1. Ca2GeTe4 (No. 148), V_{Ca} migration, ion charge: 2, path: the easiest: ML-r2SCAN on a learned potential's paths migration barrier 0.71 eV
2. Sc2Se2S (No. 166), V_{S} migration, ion charge: -2, path: the easiest: ML-r2SCAN+rVV10 on a learned potential's paths migration barrier 1.91 eV
3. wurtzite-stannite MnCu2GeSe4, selenium diffusing interstitially, path: the easiest: ML-r2SCAN+rVV10 on a learned potential's paths migration barrier 0.42 eV
4. Ga4SrGe4O15 (No. 85), V_{Sr} migration, ion charge: 1, path: the easiest: ML-HSE06 on a learned potential's paths migration barrier 2.96 eV
5. Tl2CdTe4 (No. 82), V_{Cd} migration, ion charge: 2, path: the easiest: ML-r2SCAN+rVV10 on a learned potential's paths migration barrier 1.23 eV
6. Li2CuN4O12 (No. 14), lithium diffusing interstitially, ion charge: 1, path: the easiest: ML-HSE06 on a learned potential's paths migration barrier 0.47 eV
7. Ca2SnO4 (I4/mmm), O migration by the vacancy mechanism, charge: -2, path: the easiest: ML-HSE06 on a learned potential's paths migration barrier 0.41 eV
8. ZrCrB2 (Amm2), Zr migration by the vacancy mechanism, path: the easiest: ML-r2SCAN on a learned potential's paths migration barrier 2.84 eV
9. NiBr2 (No. 166), V_{Ni} migration, ion charge: 2, path: the easiest: ML-HSE06 on a learned potential's paths migration barrier 0.99 eV
10. TiSrO3 (No. 221), strontium diffusing interstitially, ion charge: 2, path: the easiest: ML-r2SCAN on a learned potential's paths migration barrier 1.20 eV
11. ScCsP2S6 (No. 149), V_{Sc} migration, ion charge: 2, path: the easiest: ML-HSE06 on a learned potential's paths migration barrier 1.35 eV
12. Lu2Ti2O7 (Fd-3m), O migration by the vacancy mechanism, charge: -2, path: the easiest: ML-r2SCAN on a learned potential's paths migration barrier 0.36 eV
13. Sn3Sr2 (No. 71), V_{Sn} migration, path: the easiest: ML-r2SCAN+rVV10 on a learned potential's paths migration barrier 0.50 eV
14. Rh7Sb4S4 (No. 12), sulfur diffusing interstitially, path: the easiest: ML-r2SCAN on a learned potential's paths migration barrier 0.72 eV
15. Ni7B3 (No. 186), nickel diffusing interstitially, path: the easiest: ML-r2SCAN on a learned potential's paths migration barrier 0.44 eV
16. HfMgO3 (No. 161), magnesium diffusing interstitially, ion charge: 2, path: the easiest: ML-r2SCAN on a learned potential's paths migration barrier 2.18 eV
17. face-centered cubic Th, thorium diffusing interstitially, path: the easiest: ML-r2SCAN+rVV10 on a learned potential's paths migration barrier 0.15 eV
18. Zr3Pb2O8 (No. 12), lead diffusing interstitially, ion charge: 2, path: the easiest: ML-r2SCAN+rVV10 on a learned potential's paths migration barrier 0.51 eV
19. CuSiSe2 (No. 122), V_{Cu} migration, ion charge: 1, path: the easiest: ML-r2SCAN on a learned potential's paths migration barrier 0.61 eV
20. Sc2V (No. 12), Vac_{Sc} migration, path: the easiest: ML-r2SCAN+rVV10 on a learned potential's paths migration barrier 0.54 eV
21. Cu2Zr2Te2SeO2 (No. 2), V_{O} migration, ion charge: -2, path: the easiest: ML-r2SCAN+rVV10 on a learned potential's paths migration barrier 1.46 eV
22. La2ZnO4 (I4/mmm), O migration by the vacancy mechanism, charge: -2, path: the easiest: ML-HSE06 on a learned potential's paths migration barrier 0.53 eV
23. GeSe2 (No. 122), V_{Se} migration, ion charge: 2, path: the easiest: ML-r2SCAN on a learned potential's paths migration barrier 0.74 eV
24. PdSe (No. 84), V_{Pd} migration, ion charge: 2, path: the easiest: ML-r2SCAN on a learned potential's paths migration barrier 1.49 eV
25. GaZn2AgS4 (No. 31), silver diffusing interstitially, ion charge: 1, path: the easiest: ML-r2SCAN on a learned potential's paths migration barrier 0.19 eV
26. O (No. 191), V_{O} migration, path: the easiest: ML-r2SCAN on a learned potential's paths migration barrier 0.65 eV
27. SnBiS2 (No. 123), V_{S} migration, ion charge: -2, path: the easiest: ML-r2SCAN+rVV10 on a learned potential's paths migration barrier 0.64 eV
28. W2ScKO8 (No. 15), V_{Sc} migration, ion charge: 2, path: the easiest: ML-r2SCAN on a learned potential's paths migration barrier 2.32 eV
29. In2AuPSe2 (No. 111), phosphorus diffusing interstitially, path: the easiest: ML-r2SCAN+rVV10 on a learned potential's paths migration barrier 0.55 eV
30. AlTlSe2 (No. 122), V_{Tl} migration, ion charge: 1, path: the easiest: ML-HSE06 on a learned potential's paths migration barrier 0.44 eV
31. Cu4Al3P (Pmmm), Cu migration by the interstitial mechanism, path: the easiest: ML-r2SCAN on a learned potential's paths migration barrier 0.22 eV
32. YAlSb2 (I-42d), Al migration by the vacancy mechanism, charge: 3, path: the easiest: ML-r2SCAN+rVV10 on a learned potential's paths migration barrier 0.79 eV